- melt-quenched amorphous Si₆₀C₃₄Al₆ (2.448 g/cc): ML-r2SCAN meta-GGA (remark: a learned potential made the glass) zero-frequency dielectric constant 15.6
- Sc₃Pt on a HfO₂ substrate, interfacial oxygen 4.5 nm⁻²: ML-r2SCAN meta-GGA (remark: a learned potential made the glass; this method failed a lab check) metal gate effective work function 3.40 eV
- Pb(111) on CdF2(110) (fluorite structure): ML-r2SCAN+rVV10 with HSE06 band edges electron injection barrier 0.54 eV
- cubic NaBr (100) on a cubic SrTe (100) substrate: ML-r2SCAN+rVV10 (remark: this method failed a lab check) work of separation W_sep 0.38 J/m2